Neither calculated nor measured, every value below is a machine-learned model's estimate of what the named method would find. Some random noise has been added.

When a Cr–Pd defect pair (Cr(Sc)–Pd(i)) in cubic Sc2O3 is treated with surrogate HSE, the binding energy of the complex (energy released on pairing) for neutral pair from neutral constituents is 1.7 eV.
The predicted binding energy (positive if they attract) (between neutral defects) for the complex formed by a vacancy on the Sb sublattice and a Br atom occupying a Sb lattice site (V_{Sb}–Br_{Sb}) in GaSb, using surrogate HSE, is 2.1 eV.
Estimated binding energy Eb (neutral pair from neutral constituents, energy cost of separating the pair) for a bismuth substitutional on oxygen complexed with an interstitial hydrogen atom (Bi_O–H_i) in cubic Y2O3 (surrogate HSE): about 2.47 eV.
Applied to the Si–N complex (Si_Zn–N_Te) in ZnTe, surrogate HSE gives the binding energy (neutral pair from neutral constituents, positive = bound) as 2.8 eV.
For the complex formed by As substituting for O and Be substituting for Ce in ceria (CeO2) (Fm-3m), the complex binding energy (neutral defects, positive if bound) expected from surrogate HSE is 4.3 eV.
